SnMg7Al5 in Imm2 | ML-DFT-r2SCAN | interband ε2 (1 eV) 85
Mn2ScAuN in P4/mmm | ML-DFT-r2SCAN | interband ε2 (1 eV) 19.8
La4PdAl3 in Pmm2 | ML-DFT-r2SCAN | interband ε2 (1 eV) 37.0
Ni3Zn in I4/mmm | ML-DFT-r2SCAN | interband ε2 (1 eV) 47.0